- CdInS2 [I-42d, No. 122], Cd hopping between interstitial positions, ion charge: 1, path: the easiest: ML-HSE06 on a learned potential's paths migration barrier 0.39 eV
- CoZn3Te4 [P-43m], Zn migration by the interstitial mechanism, charge: 2, path: the easiest: ML-HSE06 on a learned potential's paths migration barrier 0.43 eV
- Sr2AlRuO6 [Fm-3m], Al migration by the vacancy mechanism, charge: 2, path: the easiest: ML-HSE06 on a learned potential's paths migration barrier 3.14 eV
- manganese diboride (MnB2) [P6/mmm, No. 191], B vacancy diffusion, path: the easiest: ML-r2SCAN on a learned potential's paths migration barrier 0.86 eV